Surrogate-model predictions

wurtzite AlN [P63mc], As on N's site next to Zr on Al's site
functional: ML-estimated HSE06
binding energy of the complex formed via As_N(+3) + Zr_Al(+1) → As_N–Zr_Al(+4): -0.91 eV

theta-Al2O3, Sr substituting for Al adjacent to Mg on the Al sublattice
functional: ML-predicted HSE06
binding energy (positive if they attract) (Mg_Al(0) + Sr_Al(+1) → Mg_Al–Sr_Al(+1)): 0.88 eV

MgO [Fm-3m], La on Mg's site next to Na on Mg's site
functional: ML-HSE06
remark: shallow levels aren't counted
transition level below conduction band (+1/0): 6.52 eV

rutile SnO2, H at an interstitial site next to the Mg-on-Sn substitution
functional: ML-HSE06
binding energy (positive if they attract) (Mg_Sn(0) + H_i(+1) → Mg_Sn–H_i(+1)): 0.78 eV

β-Ga2O3 [C2/m], one Te atom in place of a host O atom paired with the N-on-O substitution at nearest-neighbour distance
functional: ML-HSE06
remark: shallow levels aren't counted
transition level above valence band (+2/+1): 1.5 eV

rutile GeO2, Cu on the Ge sublattice as a nearest neighbour of Ca at a site normally held by Ge
functional: ML-predicted HSE06
remark: shallow levels aren't counted
ε(-1/-2) − E_V: 1.57 eV

wurtzite ZnO [P63mc], N on O's site next to interstitial K
functional: ML-HSE06
remark: shallow levels aren't counted
thermodynamic +4/+1 level above the valence band: 0.09 eV

monoclinic HfO2, vanadium interstitial complexed with the manganese interstitial
functional: ML-estimated HSE06
association energy (isolated defects minus complex) for Mn_i× + vanadium_i× ⇌ (Mn_i-vanadium_i)×: 0.76 eV